These notes report only estimates from a machine-learned model of what the named methods would give, not calculations or measurements. Some random noise has been added.

For the best-site segregation energy (interface minus semiconductor interior) for an extra Nb atom between lattice sites sitting between the Ca5Ge3 film and the SiGe(110) surface (remark: an idealized interface), the surrogate r2SCAN value is -1.23 eV.
Note that the surrogate r2SCAN dopant segregation energy for Si on a host lattice site placed at the YIr2-on-Ge(110) interface (remark: an idealized interface) is -0.4 eV.
For the Be (hcp)/Ge(110) heterointerface hosting Si substituting for Ge (remark: an idealized interface), we find the surrogate r2SCAN interface segregation energy (lowest-energy interface site minus semiconductor bulk site) to be about 0.0 eV.
When the Fe_i defect at the boundary between Si(110) and a film of Zr5Ge3 (remark: an idealized interface) is treated with surrogate r2SCAN, the interface segregation energy (lowest-energy interface site minus semiconductor bulk site) is -2.2 eV.
System: the 1NN complex of an extra O atom between lattice sites with an extra Zn atom between lattice sites in InGaAs2; functional: surrogate HSE06; defect-pair binding energy (all species neutral, positive for attraction): 1.2 eV.
At the surrogate r2SCAN level, the work of adhesion (energy per area to part the interface into relaxed surfaces, leaving the impurity where the energy is lower) for an interface holding Cl at 0.50 monolayer coverage between Cu(111) and α-cristobalite-type SiO2(101) (remark: not checked against measurements) is 0.0 J/m2.
Question: For As on the Ti sublattice next to the Nb interstitial in anatase TiO2, what is the binding energy (drop in energy from two distant neutral defects to one neutral pair) in surrogate HSE06? Answer: 1.26 eV.
Surrogate r2SCAN | the Te-on-Si substitution at the buried interface of K (bcc)-covered Si(111) (remark: an idealized interface) | segregation energy | -2.9 eV
